Estimated by a model fitted to DFT

compound & symmetry & system & theory & remark & result \\
\hline
monoclinic HfO2 & - & La occupying one Hf site directly beside As substituting for O & estimated HSE06 & shallow levels aren't counted & transition level above valence band (0/-1) 2.81 eV \\
theta-Al2O3 & C2/m & first-neighbour pair formed by a single F atom replacing O and a single Mo atom replacing Al & estimated HSE06 & - & binding energy (positive if they attract) (F_O(+1) + Mo_Al(-1) → F_O–Mo_Al(0)) 1.31 eV \\
4H-silicon carbide & - & defect pair of substitutional Be on the Si site and substitutional vanadium on the Si site & ML-estimated HSE06 & - & binding energy Eb for (Be_{Si}–vanadium_{Si}) (q = 0) formed from Be_{Si} (q = -1) + vanadium_{Si} (q = +1) (positive means attraction) 0.72 eV \\
C & Fd-3m & vacancy-mediated iron diffusion, diamond-cubic, on C's site, paired with a vacancy of C, charge +1 & ML-estimated r2SCAN & - & activation energy for migration 8.22 eV \\
monoclinic ZrO2 & - & Si on Zr's site next to interstitial Co & surrogate HSE06 & - & complex binding energy with E_F at the host's own trapped hole's level 0.66 eV \\
crystalline InGaZnO4, with Ga and Zn ordered in rows & - & nearest-neighbor pair of a Mn_i interstitial and La at a Ga site & ML-HSE06 & - & binding energy for E_F pinned at mid-gap 0.14 eV \\
α-quartz SiO2 & - & As on Si's site next to B on Si's site & ML-predicted HSE06 & - & binding energy at E_F = the conduction band's bottom -0.58 eV \\
Si & - & Ga_Si-V_Si pair in the +1 charge state, diamond-cubic & ML-predicted r2SCAN & - & diffusion barrier 1.4 eV \\